Learned estimates of DFT results for possibly hypothetical materials (not first-principles results):

When SrCa2As2O8 in R-3 (at 300 K) is calculated with ML-DFT (r2SCAN), the lattice thermal conductivity κL for 100 nm grains is 1.24 W/m-K.
When monoclinic SrW2O6 in C2, #5 is calculated with ML-r2SCAN+U, the F_vib including zero-point energy at 100 K is 64.3 meV per atom.
We ran ML-DFT (r2SCAN) on orthorhombic Mg2Y3Zr2 in Cmmm, #65 and found that its ρλ along the most favorable axis is 18.4 ×10⁻¹⁶ Ω m².
We ran ML-r2SCAN+rVV10 on orthorhombic CsAgPuS3 in Cmcm, #63 and found that its net magnetization is 0.636 μ_B/atom.
We ran ML-DFT (r2SCAN) on Y4Te7 in Cmcm and found that its wavelength of the reflectance dip is 691 nm.
We ran ML-r2SCAN + SOC on Cs8Sb2Se in Immm and found that its r2SCAN-calculated gap including spin-orbit effects is 0.89 eV.
We ran ML-DFT (r2SCAN) on tetragonal CaNi2P2 in I4/mmm, #139 and found that its minimum plasma energy ħω_p is 4.44 eV.
When orthorhombic Rb4Li2Te3Se6S3 in Pna2_1, #33 is calculated with ML-r2SCAN+rVV10, the elastic constant C33 is 33 GPa.
When a N_O center in tetragonal silver orthosilicate in P4_2/n, #86 is calculated with ML-hybrid DFT (HSE06) (remark: further charges may be stable), the Ec − ε(+/0) is 1.86 eV.
We ran ML-r2SCAN+rVV10 on CaLaBe2Po2O2 in P3 (at 300 K) and found that its phononic part of the thermal conductivity is 5.0 W/m-K.
When Ti3V4Si9Pd6 in R-3m is calculated with ML-DFT (r2SCAN), the total solar absorptance of an opaque surface is 45.4 %.
We ran ML-DFT (r2SCAN) on Mg2Ti2O in Cmmm and found that its ε2^inter(1 eV) is 33.1.